Estimates, from a fitted model

# ML-estimated fundamental band gap [eV]; ML-estimated formation enthalpy [eV/atom]; ML-estimated hardness H [HV]; ML-estimated thermal conductivity λ [W/(m K)]; ML-estimated volume per atom [Å³ per atom]
Rb4PtI8Cl4 | 1.34 -1.05 63 0.41 37.8
Ru4EuN12 | 0.83 0.05 1297 9 10.96
MoH2O4 | 3.92 -1.53 251 2.4 11.37
CdMgBaN2 | 1.60 -0.52 551 2.7 17.01
CdI0.2Cl1.8 | 5.12 -1.27 53 1.0 26.3
KCl0.61F0.39 | 8.58 -2.50 17.2 3.2 25.9
Ni(MgAs)2 | 0.41 -0.55 334 8 18.00
Fe2BP3Se12 | 1.64 -0.25 216 2.4 24.3